{"formula": "monoclinic TlSiTaO5", "sg": "#15", "xc": "ML-r2SCAN", "r2SCAN electronic dielectric constant": 4.35}
{"formula": "monoclinic Bi2CuS4O12", "sg": "#14", "xc": "ML-r²SCAN and HSE06", "optical dielectric constant": 3.51}
{"formula": "LuPO4", "sg": "I41/amd", "xc": "ML-r²SCANh", "optical dielectric constant": 3.04}
{"formula": "orthorhombic strontium bromide", "sg": "#62", "xc": "ML-HSE06", "optical dielectric constant": 3.22}
{"formula": "monoclinic Li2B6O9Cl2", "sg": "#9", "xc": "ML-r2SCAN", "optical dielectric constant": 2.42}
{"formula": "monoclinic Ba4TeSeO2", "sg": "#10", "xc": "ML-r²SCAN and r²SCAN+rVV10", "optical dielectric constant": 4.77}
{"formula": "rhombohedral LuSF", "sg": "#166", "xc": "ML-r2SCAN", "optical dielectric constant": 4.59}
{"formula": "cubic Sn3Ca24SiF32", "sg": "#221", "xc": "ML-r2SCAN", "r2SCAN electronic dielectric constant": 4.14}
{"formula": "GeV2F12", "sg": "R-3", "xc": "ML-HSE06", "optical dielectric constant": 2.46}
{"formula": "triclinic ZnV2F12", "sg": "#2", "xc": "ML-HSE06", "optical dielectric constant": 2.56}
{"formula": "monoclinic W3Zr3SrBa2O18", "sg": "#15", "xc": "ML-r2SCAN", "optical dielectric constant": 4.11}
{"formula": "hexagonal LuRb3Si2O7", "sg": "#194", "xc": "ML-r²SCAN and HSE06", "optical dielectric constant": 2.67}
{"formula": "triclinic Ca2Al(OH)6Br·2H2O", "sg": "#2", "xc": "ML-r²SCAN and r²SCAN+rVV10", "optical dielectric constant": 2.54}
{"formula": "Sr2LaScO5", "sg": "P21212", "xc": "ML-HSE06", "optical dielectric constant": 3.78}
{"formula": "NaNbV2Cd3O11", "sg": "Cmce", "xc": "ML-r²SCAN0", "optical dielectric constant": 3.62}
{"formula": "NaEr(PO4)F", "sg": "Fdd2", "xc": "ML-r²SCANh", "optical dielectric constant": 2.66}
{"formula": "monoclinic Ir6Sr3BaO16", "sg": "#11", "xc": "ML-r2SCAN", "optical dielectric constant": 10.8}
{"formula": "monoclinic Ga3BiO6", "sg": "#12", "xc": "ML-r2SCAN", "r2SCAN electronic dielectric constant": 4.34}
{"formula": "orthorhombic FeGaAl2P4", "sg": "#49", "xc": "ML-r²SCAN and r²SCAN+rVV10", "optical dielectric constant": 11.7}
{"formula": "monoclinic CoGa2InO6", "sg": "#8", "xc": "ML-r2SCAN", "optical dielectric constant": 4.63}
{"formula": "triclinic NbLi7O6", "sg": "#2", "xc": "ML-r2SCAN", "optical dielectric constant": 3.35}
{"formula": "tetragonal MoScBa2O6", "sg": "#139", "xc": "ML-HSE06, on the structure from r²SCAN+U", "optical dielectric constant": 4.91}
{"formula": "Ba3Zn2Au6Se3S14", "sg": "I222", "xc": "ML-HSE06", "optical dielectric constant": 5.98}
{"formula": "anticotunnite cesium selenide", "xc": "ML-r²SCAN and r²SCAN+rVV10", "optical dielectric constant": 3.83}